Ba2CaCd3S3O3 (P-3m1)
functional: ML-r²SCAN
formation enthalpy: -1.93 eV per atom

Nb8AgGe2Sb4 (I-42m)
functional: ML-r²SCAN
plasma energy: 2.42 eV

Pd4Pt5 (Immm)
functional: ML-r2SCAN+rVV10
estimated band-gap energy: 0.00 eV

BaRu2Mo2 (I4/mmm), (103) surface
functional: ML-r²SCAN
surface formation energy: 1.19 J m-2